Surrogate-model predictions

HfO2 [Pca21], N substituting O and migrating via a O vacancy, q = +1, polar orthorhombic by ML-r2SCAN => hopping barrier for long-range diffusion 1.23 eV
β-Ga2O3 [C2/m], fluorine interstitial beside aluminum in place of one gallium atom by estimated HSE06 (remark: shallow levels aren't counted) => ε(0/-1) referenced to the valence band edge 1.37 eV